Predictions of a model fitted to DFT for known or invented materials

ML-r2SCAN meta-GGA run on In3Mg12Si4 in I-43d finished: shear modulus = 22 GPa
ML-r2SCAN, quasi-harmonic to first order run on AlGeNi in F-43m finished: mean linear thermal expansion at 300 K by r2SCAN = 11 10⁻⁶/K
ML-r2SCAN meta-GGA run on B16Ni5 in Pmma, B–Ni antisite pair, charge: 0 finished: energy to exchange two nearby atoms = 2.2 eV
an ML model of a learned potential run on amorphous Ga10As10Te59Se21 finished: density = 5.3 g/cm³
ML-r2SCAN+rVV10 run on PdPtBi3 in Pm finished: shear modulus = 25 GPa
ML-r2SCAN+rVV10 with HSE06 band edges run on La3TaO7 (110)/CaTe (100) finished: valence offset (film less substrate) = -2.2 eV
ML-r2SCAN meta-GGA run on Ge (100)/ZrPd3 interface finished: interface energy = 0.9 J/m²
ML-RPBE run on Pd2Ta(1 3 1) in Cmcm finished: adsorption energy of COOH by RPBE = -1.3 eV
ML-RPBE run on Au3Mo2RhSn2Ti7(1 0 0) in C2/m finished: adsorption energy of CO by RPBE = -1.7 eV
ML-r2SCAN+rVV10 run on bilayer VOI2 (remark: this method failed a lab check) finished: work of separation = 0.26 J/m²
ML-r2SCAN meta-GGA run on Ca2Ge2Rh5Sn in P4/n finished: plasma frequency = 3.1 eV
ML-r2SCAN meta-GGA run on Hf3Ir in Pm-3n finished: plasma frequency = 3.3 eV
ML-r2SCAN with HSE06 band edges run on AlGaN2 (10-10)/MgPd interface (remark: this method failed a lab check) finished: electron barrier = 2.1 eV
ML-HSE06 hybrid DFT run on Ba3O7Os in P-4 finished: predicted band gap = 1.6 eV
ML-r2SCAN with HSE06 band edges run on 3C-SiC (110)/TaPd2 interface (remark: this method failed a lab check) finished: electron barrier = 0.6 eV
ML-r2SCAN+rVV10 run on amorphous Zr45S55 (remark: a learned potential made the glass) finished: formation energy = -1.6 eV/atom